The following values are all machine-learning estimates of the named functional's results, rather than calculations or measurements. Some random noise has been added.

With ML-HSE06, the association energy (neutral defects, > 0 is attractive) for the (Nb_{B}–Fe_{B}) defect complex in zinc-blende BAs is 1.15 eV.
The ML-r2SCAN data give the interfacial work of separation for Ag (001) bonded to rock salt-structured HfC (001) with an amount of oxygen equivalent to 1/4 ML in between (remark: not checked against measurements) as about 1.0 J/m^2.
System: Ag (001) on rutile-structured IrO2 (101) with 1.2e15 hydrogen atoms per square centimetre between them (remark: not checked against measurements); functional: ML-r2SCAN; interfacial work of separation (both surfaces relaxed, impurity retained by the one that binds it more strongly): 0.48 J/m^2.
The ML-r2SCAN+rVV10 prediction for the impurity-modified work of separation of HfO2 (111) (baddeleyite type) coated with Au (001), with 1.2e15 atoms/cm² of sulfur at the boundary (remark: this method failed a lab check: a work of adhesion's change between two substrates) is about 0.6 J/m^2.
The ML-HSE06 prediction for the E_bind (neutral pair from neutral constituents, positive means attraction) of a complex of a Ga-on-Si substitution and the vanadium interstitial in 4H-silicon carbide is 3.6 eV.
Turning to the Tiᵢ–Zn_Ge complex in diamond-cubic germanium (Fd3̄m), the ML-HSE06 binding energy (positive if they attract) (between neutral defects) amounts to 1.6 eV.
The ML-HSE06 complex binding energy (positive means attraction) for neutral defects for a vacancy of Se next to C on Se's site in 2H-WSe2 (P63/mmc) is 0.2 eV.
Note that the ML-r2SCAN+rVV10 relaxed work of separation for the CuAu (101)/Zr-terminated aluminium diboride-structured ZrB2 (0001) interface with 3.8e14 boron atoms per square centimetre (remark: this method has passed no lab check, and failed one on pairs that react) is 4.3 J/m^2.
